Machine-learning estimates, not calculations

The complex formed by a P-for-O substitution and the Li interstitial in sapphire (alumina) was studied in ML-predicted hybrid DFT (HSE06) (remark: shallow levels aren't counted), where its (1+/0) defect level above the top of the valence band equals 3.18 eV. The complex formed by an Al-for-Sn substitution and the F interstitial in cassiterite (tin dioxide) was studied in ML-hybrid DFT (HSE06), where its binding energy of the complex (EF at the VBM, > 0 is attractive) equals 0.65 eV. Within ML-hybrid DFT (HSE06), the complex formed by a S-for-O substitution and the H interstitial in monoclinic zirconia is found to have a binding energy of the complex ((S_O-H_i)[7+] from S_O[6+] + H_i[1+], > 0 is attractive) of -0.68 eV. Sn on C's site next to interstitial O in 4H-SiC (space group P63mc) was studied in surrogate hybrid DFT (HSE06), where its binding energy of the complex (neutral pair from neutral constituents, > 0 is attractive) equals 0.35 eV. Within ML-hybrid DFT (HSE06), the complex formed by an Y-for-Ga substitution and the Ni interstitial in β-gallium oxide (space group #12) is found to have a binding energy of the complex ((Y_Ga-Ni_i)[2+] from Y_Ga[0] + Ni_i[2+], > 0 is attractive) of 0.04 eV. Within ML-hybrid DFT (HSE06), the complex formed by the Cu interstitial and the F interstitial in 2H-tungsten diselenide is found to have a binding energy of the complex ((Cu_i-F_i)[0] from Cu_i[1+] + F_i[1−], > 0 is attractive) of 0.49 eV. Be on Si's site next to Y on Si's site in alpha-quartz SiO2 (space group P3221) was studied in ML-estimated hybrid DFT (HSE06), where its binding energy of the complex ((Be_Si-Y_Si)[1−] from Be_Si[0] + Y_Si[1−], > 0 is attractive) equals 2.08 eV. Within ML-estimated hybrid DFT (HSE06), the complex formed by a Zr-for-Ga substitution and the F interstitial in InGaZnO4 (IGZO) (space group #10) (ordered alloy) (remark: shallow levels aren't counted) is found to have a (1+/0) defect level above the top of the valence band of 0.58 eV. Pt_i migration in AlN (aluminum nitride) (2+ charge state) was studied in ML-predicted hybrid DFT (HSE06), where its migration barrier equals 1.71 eV. Pt_i migration in MgO (magnesium oxide) (2+ charge state) was studied in ML-DFT (r2SCAN), where its migration barrier equals 1.26 eV. Within ML-estimated hybrid DFT (HSE06), the complex formed by a N-for-Si substitution and the O interstitial in zinc-blende SiGe (ordered alloy) (remark: shallow levels aren't counted) is found to have a (0/1−) defect level above the top of the valence band of 0.63 eV. Within estimated hybrid DFT (HSE06), the complex formed by a C-for-Ga substitution and a F-for-N substitution in GaN (gallium nitride) is found to have a binding energy of the complex ((C_Ga-F_N)[3+] from C_Ga[1+] + F_N[2+], > 0 is attractive) of 0.68 eV. Within ML-hybrid DFT (HSE06), a vacancy of N next to interstitial Li in Si2N2O (space group Cmc21) is found to have a binding energy of the complex ((V_N-Li_i)[2+] from V_N[1+] + Li_i[1+], > 0 is attractive) of -0.39 eV. The complex formed by a Mo-for-Zn substitution and a S-for-O substitution in ZnO (zinc oxide) was studied in surrogate hybrid DFT (HSE06) (remark: shallow levels aren't counted), where its (2+/1+) defect level above the top of the valence band equals 1.75 eV. Ga_i migration in CaF2 (calcium fluoride) (space group #225) (fluorite-type, 3+ charge state) was studied in ML-predicted hybrid DFT (HSE06), where its migration barrier equals 1.81 eV. Within surrogate hybrid DFT (HSE06), the complex formed by a C-for-Se substitution and the H interstitial in ZnSe (zinc selenide) is found to have a binding energy of the complex ((C_Se-H_i)[0] from C_Se[1−] + H_i[1+], > 0 is attractive) of 1.87 eV.